Surrogate-model predictions

{"compound": "LuS(100)/CaF2(110)", "method": "ML-r2SCAN+rVV10", "remark": "this method failed a lab check: work of separation", "work of interfacial separation [J/m2]": 1.18}
{"compound": "LuMg(100)/Al2Ge2O7(100)", "method": "ML-r2SCAN+rVV10", "remark": "this method failed a lab check: work of separation", "work of interfacial separation [J/m2]": 4.1}
{"compound": "CrB(010)/HfIr3(111)", "method": "ML-r2SCAN+rVV10", "work of interfacial separation [J/m2]": 5.11}
{"compound": "ThRh3(100)/TiO(20-1)", "method": "ML-r2SCAN+rVV10", "work of interfacial separation [J/m2]": 4.67}
{"compound": "FeNi3(110)/HgIn(01-12)", "method": "ML-r2SCAN+rVV10", "work of interfacial separation [J/m2]": 2.84}
{"compound": "Cmc21 Ag2GeS3(100) on Fd-3m Ge(110)", "method": "ML-r2SCAN+rVV10", "work of interfacial separation [J/m2]": 0.73}
{"compound": "P63/mmc Pt2Si3(0001) on Cmcm La3TaO7(110)", "method": "ML-r2SCAN+rVV10", "remark": "this method failed a lab check: work of separation", "work of interfacial separation [J/m2]": 1.89}
{"compound": "ZnF2(110) (rutile type)–Ru(0001) interface", "method": "ML-r2SCAN+rVV10", "remark": "this method failed a lab check: a work of adhesion's change between two substrates", "work of separation (WoS) [J/m2]": 0.93}
{"compound": "BaAgSb(10-12)/SnO2(100)", "method": "ML-r2SCAN+rVV10", "work of interfacial separation [J/m2]": 1.19}
{"compound": "HfGe2(001)/Zr(10-11)", "method": "ML-r2SCAN+rVV10", "work of interfacial separation [J/m2]": 3.8}
{"compound": "Mo2N(001) (anti-anatase type)–Ta(110) interface", "method": "ML-r2SCAN+rVV10", "remark": "this method has passed no lab check, and failed one on pairs that react", "work of separation (WoS) [J/m2]": 4.5}
{"compound": "TiSe(10-10)/ScSi(111)", "method": "ML-r2SCAN+rVV10", "work of interfacial separation [J/m2]": 1.33}
{"compound": "TaC(001) (rock salt type)–Ga(010) interface", "method": "ML-r2SCAN+rVV10", "remark": "this method has passed no lab check, and failed one on pairs that react", "work of separation (WoS) [J/m2]": 1.64}
{"compound": "NbGa3(101)/GaAsO4(01-12)", "method": "ML-r2SCAN+rVV10", "remark": "this method failed a lab check: work of separation", "work of interfacial separation [J/m2]": 1.6}
{"compound": "P63/mmc MoTe2(0001) on Immm Sr2PdO3(001)", "method": "ML-r2SCAN+rVV10", "work of interfacial separation [J/m2]": 0.4}
{"compound": "TaN(10-10) (P-62m)/LaCuO2(11-20)", "method": "ML-r2SCAN+rVV10", "remark": "this method failed a lab check: work of separation", "work of interfacial separation [J/m2]": 2.61}
{"compound": "Mo5Si3(101)/Mg2PN3(100)", "method": "ML-r2SCAN+rVV10", "remark": "this method failed a lab check: work of separation", "work of interfacial separation [J/m2]": 1.99}
{"compound": "MnPt(101)/NaCl(100)", "method": "ML-r2SCAN+rVV10", "remark": "this method failed a lab check: work of separation", "work of interfacial separation [J/m2]": 0.43}
{"compound": "MgCO3(10−14) (calcite type)–CoAl(110) interface", "method": "ML-r2SCAN+rVV10", "remark": "this method failed a lab check: a work of adhesion's change between two substrates", "work of separation (WoS) [J/m2]": 0.47}
{"compound": "Co2MnSi(111)/Nd2O2Se(0001)", "method": "ML-r2SCAN+rVV10", "remark": "this method failed a lab check: work of separation", "work of interfacial separation [J/m2]": 2.34}
{"compound": "P63/mmc Re(0001) on R-3c Ga2O3(01-12)", "method": "ML-r2SCAN+rVV10", "remark": "this method failed a lab check: work of separation", "work of interfacial separation [J/m2]": 2.47}
{"compound": "cubic La(100)/InTaO4(110)", "method": "ML-r2SCAN+rVV10", "remark": "this method failed a lab check: work of separation", "work of interfacial separation [J/m2]": 3.01}
{"compound": "Fm-3m Au(100) on Pnma IrGe(011)", "method": "ML-r2SCAN+rVV10", "work of interfacial separation [J/m2]": 2.23}
{"compound": "WC(10-10)/ferroelectric orthorhombic ZrO2(110)", "method": "ML-r2SCAN+rVV10", "remark": "this method failed a lab check: work of separation", "work of interfacial separation [J/m2]": 1.51}
{"compound": "HfW2(110)/Pt(100)", "method": "ML-r2SCAN+rVV10", "work of interfacial separation [J/m2]": 6.54}
{"compound": "Nb3Al2C(110)/Re(10-11)", "method": "ML-r2SCAN+rVV10", "work of interfacial separation [J/m2]": 4.79}
{"compound": "Fe(110)/InTaO4(110)", "method": "ML-r2SCAN+rVV10", "remark": "this method failed a lab check: work of separation", "work of interfacial separation [J/m2]": 1.84}
{"compound": "AlB2(10-12)/Rb2P3(111)", "method": "ML-r2SCAN+rVV10", "remark": "this method failed a lab check: work of separation", "work of interfacial separation [J/m2]": 0.83}
{"compound": "Be(10-10)/AgCu2PS4(010)", "method": "ML-r2SCAN+rVV10", "remark": "this method failed a lab check: work of separation", "work of interfacial separation [J/m2]": 1.23}
{"compound": "ZrRu(110)/TiSe(10-10)", "method": "ML-r2SCAN+rVV10", "work of interfacial separation [J/m2]": 2.29}
{"compound": "MgPd(111)/ZrW2(100)", "method": "ML-r2SCAN+rVV10", "work of interfacial separation [J/m2]": 3.79}
{"compound": "ZrSiO4(101) (zircon type)–CuAu(101) interface", "method": "ML-r2SCAN+rVV10", "remark": "this method failed a lab check: a work of adhesion's change between two substrates", "work of separation (WoS) [J/m2]": 1}